compound & symmetry & theory & smallest principal value of unscreened ħω_p [eV] \\
\hline
Er₇Ge₆Sn₂₃ & P3̄m1 & ML-DFT-r2SCAN & 2.11 \\
Mo₈Sr₈O₂₃ & Fd3̄m & ML-DFT-r2SCAN & 0.69 \\
Zn₁₀Mg₆N₅ & I4₁/amd & ML-DFT-r2SCAN & 1.13 \\
SnGa₅Zn₂ & Immm & ML-DFT-r2SCAN & 7.57 \\